Machine-learning estimates, not calculations

Calculations on β-TeO3(01-12) with a monoclinic ScNbO4(110) overlayer with ML-predicted r²SCAN+rVV10 yield an ideal work of separation of 1.6 J m⁻².
With ML-predicted r²SCAN+rVV10, we obtain for Fm-3m CaS(100) on P63/mmc CuScO2(11-20) an ideal work of separation of 1.1 J m⁻².
Calculations on orthorhombic AgCuS(010) with a cubic SrHg(100) overlayer with ML-predicted r²SCAN+rVV10 (remark: this method failed a lab check: work of separation) yield an ideal work of separation of 2.1 J m⁻².
Calculations on P-421c Pd4S(100) on P63/mmc Ti3Al(0001) with ML-predicted r²SCAN+rVV10 yield an ideal work of separation of 5 J m⁻².
With ML-predicted r²SCAN+rVV10, we obtain for monoclinic TaAs2(10-1) with an AuCu3-type TmIn3(110) overlayer an ideal work of separation of 1.7 J m⁻².
Calculations on Fd-3m HfW2(100) on P63/mmc Dy(10-10) with ML-predicted r²SCAN+rVV10 yield an ideal work of separation of 3.8 J m⁻².
Calculations on monoclinic SrAl4O7(100) with a tetragonal Y2BiO2(103) overlayer with ML-predicted r²SCAN+rVV10 (remark: this method failed a lab check: work of separation) yield an ideal work of separation of 1 J m⁻².
Calculations on a Pb(111)/C-terminated Ti3AlC(111) stack with ML-predicted r²SCAN+rVV10 (remark: this method has passed no lab check, and failed one on pairs that react) yield an ideal work of separation of 1.8 J m⁻².
Calculations on rhombohedral MoS2(0001) with a rhombohedral B(10-11) overlayer with ML-predicted r²SCAN+rVV10 yield an ideal work of separation of 1.2 J m⁻².
Calculations on Pm-3m Pd3Sn(110) on P4/nmm LaOF(001) with ML-predicted r²SCAN+rVV10 (remark: this method failed a lab check: work of separation) yield an ideal work of separation of 0.8 J m⁻².
With ML-predicted r²SCAN+rVV10, we obtain for cubic TiRu(110) with a tetragonal Ni3P(100) overlayer an ideal work of separation of 4.5 J m⁻².
With ML-predicted r²SCAN+rVV10, we obtain for P63/mmc Tc(10-11) on Pnma NdRhO3(100) (remark: this method failed a lab check: work of separation) an ideal work of separation of 3.7 J m⁻².
With ML-predicted r²SCAN+rVV10, we obtain for Pm-3m ScPt3(100) on Pna21 ZnSiN2(010) (remark: this method failed a lab check: work of separation) an ideal work of separation of 2.5 J m⁻².
Calculations on P-AuBr(001) with a cubic LaPd3(100) overlayer with ML-predicted r²SCAN+rVV10 (remark: this method failed a lab check: work of separation) yield an ideal work of separation of 1.2 J m⁻².
With ML-predicted r²SCAN+rVV10, we obtain for tetragonal AuI(001) with a cubic Li2AgSb(100) overlayer an ideal work of separation of 0.5 J m⁻².
Calculations on a Sb(0001)/Mo-terminated Mo3Si(110) stack with ML-predicted r²SCAN+rVV10 (remark: this method has passed no lab check, and failed one on pairs that react) yield an ideal work of separation of 3.1 J m⁻².
Calculations on Fm-3m NiSi2(110) on P6/mmm LaGa2(0001) with ML-predicted r²SCAN+rVV10 yield an ideal work of separation of 2.6 J m⁻².
With ML-predicted r²SCAN+rVV10, we obtain for Cmcm Fe3Al2Si4(001) on I4/mmm La2BiO2(103) an ideal work of separation of 1.6 J m⁻².
With ML-predicted r²SCAN+rVV10, we obtain for rhombohedral NiCl2(0001) with a hexagonal HfB2(0001) overlayer (remark: this method failed a lab check: work of separation) an ideal work of separation of 0.6 J m⁻².
With ML-predicted r²SCAN+rVV10, we obtain for cubic YN(100) with a rhombohedral Al2O3(0001) overlayer an ideal work of separation of 1.9 J m⁻².
With ML-predicted r²SCAN+rVV10, we obtain for cubic HfPdSn(100) with an orthorhombic Te2SO7(010) overlayer an ideal work of separation of 0.9 J m⁻².
Calculations on fcc Pb(110) with a cubic NdB6(111) overlayer with ML-predicted r²SCAN+rVV10 yield an ideal work of separation of 0.8 J m⁻².
With ML-predicted r²SCAN+rVV10, we obtain for orthorhombic KO(010) with a delafossite CuCrO2(1-102) overlayer an ideal work of separation of 0.5 J m⁻².
With ML-predicted r²SCAN+rVV10, we obtain for a La(001)/N-terminated ε-TaN-type TaN(11−21) stack (remark: this method has passed no lab check, and failed one on pairs that react) an ideal work of separation of 3.1 J m⁻².